Machine-learning estimates, not calculations

the Ca (111)–Ga-ended Ti2GaC (0001) interface was studied in ML-estimated r2SCAN+rVV10 (remark: this method has passed no lab check, and failed one on pairs that react), where its work of separation equals 2.01 J/m².
Within ML-estimated r2SCAN+rVV10, rhombohedral LiPb (11-20)/orthorhombic PtGe2 (110) is found to have a work of separation of 1.1 J/m².
Within ML-estimated r2SCAN+rVV10, tetragonal Ba2Nb5O9 (001)/orthorhombic LaYO3 (100) (remark: this method failed a lab check: work of separation) is found to have a work of separation of 1.21 J/m².
Within ML-estimated r2SCAN+rVV10, tetragonal Pt2Si (101)/full-Heusler Co2MnSn (100) is found to have a work of separation of 3.66 J/m².
Within ML-estimated r2SCAN+rVV10, P-4m2 AlInAs2(100) [zincblende (110)] on P21/c As2Se3(010) is found to have a work of separation of 0.46 J/m².
Within ML-estimated r2SCAN+rVV10, cubic TiC (100)/orthorhombic V3B4 (112) is found to have a work of separation of 2.96 J/m².
Within ML-estimated r2SCAN+rVV10, triclinic Nb2Se9 (010)/orthorhombic Ba3P4 (110) is found to have a work of separation of 0.99 J/m².
cubic TiC (100)/TiSi2 (010) (Cmcm) was studied in ML-estimated r2SCAN+rVV10, where its work of separation equals 3.01 J/m².
Within ML-estimated r2SCAN+rVV10, the Ni (001)–C54-type TiSi2 (111) interface (remark: this method has passed no lab check, and failed one on pairs that react) is found to have a work of separation of 4.73 J/m².
Within ML-estimated r2SCAN+rVV10, hexagonal Nb2AlC (0001)/CuAu-type NbIr (100) is found to have a work of separation of 5.61 J/m².
cubic ErSb (100)/monoclinic Cu2GeS3 (010) was studied in ML-estimated r2SCAN+rVV10 (remark: this method failed a lab check: work of separation), where its work of separation equals 0.91 J/m².
hexagonal NbAu2 (10-10)/cubic PbS (110) was studied in ML-estimated r2SCAN+rVV10 (remark: this method failed a lab check: work of separation), where its work of separation equals 2.12 J/m².
trigonal CaO2H2 (0001)/zircon-type YVO4 (100) was studied in ML-estimated r2SCAN+rVV10, where its work of separation equals 0.42 J/m².
hexagonal NbN (10-10)/tetragonal SnO2 (110) was studied in ML-estimated r2SCAN+rVV10 (remark: this method failed a lab check: work of separation), where its work of separation equals 1.28 J/m².
Within ML-estimated r2SCAN+rVV10, tetragonal CuAl2 (101)/rhombohedral GeSb2Te4 (0001) (remark: this method failed a lab check: work of separation) is found to have a work of separation of 0.64 J/m².
Sb(0001) on MgSiN2(100) (β-NaFeO2 structure) was studied in ML-estimated r2SCAN+rVV10 (remark: this method failed its lab check), where its work of separation equals 0.77 J/m².